ML-r²SCAN+rVV10 with HSE06 band edges predicts that Ag(111) on Bi2O3(010) (bismite structure) has an n-type barrier height of 1.29 eV.
ML-r²SCAN+rVV10 with HSE06 band edges predicts that the Al(111)/baddeleyite-structured ZrO2(−111) interface has an n-type barrier height of 1.10 eV.
ML-r²SCAN+rVV10 with HSE06 band edges gives the Ir(001)/SrMoO4(112) interface an n-type barrier height of 1.53 eV.
ML-r²SCAN+rVV10 with HSE06 band edges predicts that the Pd(111)/BeO(10−10) interface has an n-type barrier height of 5.91 eV.
ML-r²SCAN+rVV10 with HSE06 band edges gives TiAl(101) on NaTaO3(001) (orthorhombic perovskite structure) an n-type barrier height of -0.04 eV.
ML-r²SCAN+rVV10 with HSE06 band edges predicts that the Pt3Sn(111)/Li2O(111) interface has an n-type barrier height of 5.10 eV.
ML-r²SCAN+rVV10 with HSE06 band edges gives the Ga(010)/β-silicon nitride-structured Si3N4(10−10) interface an n-type barrier height of 3.30 eV.
ML-r²SCAN+rVV10 with HSE06 band edges predicts that the Li(110)/InTaO4(010) interface has an n-type barrier height of 1.02 eV.
ML-r²SCAN+rVV10 with HSE06 band edges gives the Tl(0001)/MgF2(110) interface an n-type barrier height of 2.09 eV.
ML-r²SCAN+rVV10 with HSE06 band edges predicts that the Au(001)/CaO(001) interface has an n-type barrier height of 3.43 eV.
ML-r²SCAN+rVV10 with HSE06 band edges predicts that the Au(001)/CaWO4(112) interface has an n-type barrier height of 1.97 eV.
ML-r²SCAN+rVV10 with HSE06 band edges gives the NiAl(110)/CaWO4(001) interface an n-type barrier height of 1.07 eV.
ML-r²SCAN+rVV10 with HSE06 band edges gives the RuAl(110)/Li2O(110) interface an n-type barrier height of 3.41 eV.
ML-r²SCAN+rVV10 with HSE06 band edges gives the Sn(100)/baddeleyite-structured ZrO2(−111) interface an n-type barrier height of 1.33 eV.
ML-r²SCAN+rVV10 with HSE06 band edges gives the Rh(001)/LaScO3(001) interface an n-type barrier height of 2.72 eV.
ML-r²SCAN+rVV10 with HSE06 band edges gives the Ag(111)/Li2O(111) interface an n-type barrier height of 5.06 eV.